Surrogate-model predictions

Formula  Space group  Case  Functional  Binding energy Eb (positive if bound) for (Ag_Si–Cr_i) (q = 0) from Ag_Si (q = -1) + Cr_i (q = +1) [eV]
diamond cubic Si  Fd-3m  Ag on Si's site next to interstitial Cr  ML-predicted DFT-HSE06  1.41